Estimated by a model fitted to DFT

Fd-3m ScNi2(110) on Fm-3m Ir(100); ML-r2SCAN+rVV10; work of separation: 5.3 J/m²
cubic Pd(100) deposited on hexagonal ZrNi3(10-10); ML-r2SCAN+rVV10; work of separation: 4.5 J/m²
Cmcm Pd3Te2(110) on I41/amd Sn(110); ML-r2SCAN+rVV10; work of separation: 1.7 J/m²
cubic Li(111) deposited on orthorhombic PtGe2(010); ML-r2SCAN+rVV10; work of separation: 2.2 J/m²
cubic Ir(110) deposited on hexagonal ZrTe(11-20); ML-r2SCAN+rVV10; work of separation: 3.9 J/m²
cubic PbS(100) deposited on tetragonal Sr3Ti2O7(001); ML-r2SCAN+rVV10; work of separation: 0.6 J/m²
Os(0001) on Nb2C(0001) (anti-CdI2 structure); ML-r2SCAN+rVV10 (remark: this method has passed no lab check, and failed one on pairs that react); work of separation: 6 J/m²
cubic SnF3(110) deposited on cubic CdSe(110); ML-r2SCAN+rVV10; work of separation: 0.3 J/m²
Pm-3m SrZrO3(100) on Pm-3m BaZrO3(100); ML-r2SCAN+rVV10; work of separation: 2.8 J/m²
orthorhombic Sr2In2O5(100) deposited on rhombohedral GeTe(11-20); ML-r2SCAN+rVV10; work of separation: 1.8 J/m²
F-43m AlAs(110) on Pnma LaInO3(110); ML-r2SCAN+rVV10; work of separation: 1.5 J/m²
hexagonal Ta2GaC(0001) deposited on orthorhombic Li2PdO2(001); ML-r2SCAN+rVV10 (remark: this method failed a lab check: work of separation); work of separation: 2.8 J/m²
orthorhombic CoB(001) deposited on tetragonal NbP(101); ML-r2SCAN+rVV10; work of separation: 3.7 J/m²
cubic VTc(110) deposited on rhombohedral B13C2(01-12); ML-r2SCAN+rVV10; work of separation: 4.6 J/m²
hexagonal YCu5(10-10) deposited on orthorhombic Cu2HgSiSe4(010); ML-r2SCAN+rVV10 (remark: this method failed a lab check: work of separation); work of separation: 1.8 J/m²
tetragonal TaAs(001) deposited on cubic Rb2TeCl6(100); ML-r2SCAN+rVV10 (remark: this method failed a lab check: work of separation); work of separation: 0.5 J/m²